crystal; space group; method; result
AcBa2F8Rb; I-4m2; ML-r²SCAN; predicted rate of change of the minimum vertical gap with the natural logarithm of volume -4.34 eV
BrCr3O13Sr7; F-43c; ML-HSE; αel 44.7 Å³ per formula unit